According to ML-r2SCAN meta-GGA, Li7La3V7O18F15 [P4mm] has a static dielectric constant of 15.7. At the ML-r2SCAN with HSE06 band edges level, the sulfur self-interstitial in ordered Mg0.75Zn0.25S [P2_1/m] (optimal growth conditions for forming the defect) (remark: further charges may be stable) shows a formation energy with Fermi level in mid gap of 1.29 eV.